# Estimates from a network trained on simulations for possibly hypothetical materials (not simulated directly)

Q: What does ML-DFT-HSE06 give for the (110) surface of Mg4P6N12S (I-43m) (from the bulk band edges)?
A: The ionization potential is 7.61 eV.

Task: estimate the ML-DFT-HSE06 result for the (100) surface of RbAgIrF6 (C2) (from the bulk band edges).
Answer: ionization potential 7.06 eV

Q: What does ML-DFT-r2SCAN give for a (103) slab of Al₃O₄(OH) (P1) (from the bulk band edges)?
A: The ionization potential is 7.41 eV.

Task: estimate the ML-DFT-HSE06 result for Mg₃V₂O₈(100) surface (Cmce) (from the bulk band edges).
Answer: ionization potential 9.61 eV

Task: estimate the ML-DFT-HSE06 result for RbMgBr₃(112̄0) surface (P6₃/mmc) (from the bulk band edges).
Answer: ionization potential 7.48 eV

Q: What does ML-DFT-HSE06 give for the (100) surface of NaGa2Fe2S6 (P21/c) (from the bulk band edges)?
A: The ionization potential is 6.23 eV.

Q: What does ML-DFT-HSE06 give for ZnS(112̄0) surface (P6₃mc) (from the bulk band edges)?
A: The ionization potential is 6.75 eV.

Task: estimate the ML-DFT-HSE06 result for Ba₂Y₂Si₂O₉(010) surface (P2₁/c) (from the bulk band edges).
Answer: ionization potential 5.83 eV

Task: estimate the ML-DFT-HSE06 result for FeV₂Se₄(001) surface (C2/m) (from the bulk band edges).
Answer: ionization potential 5.56 eV

Q: What does ML-r²SCAN+rVV10 give for Sr₂GeO₄(010) surface (Ama2) (from the bulk band edges)?
A: The ionization potential is 4.64 eV.

Q: What does ML-DFT-r2SCAN give for the (101) surface of AgAsS2 (C2/c) (from the bulk band edges)?
A: The ionization potential is 5.43 eV.

Task: estimate the ML-r²SCAN+rVV10 result for Pd(NO₃)₂(100) surface (P2₁/c) (from the bulk band edges).
Answer: ionization potential 7.20 eV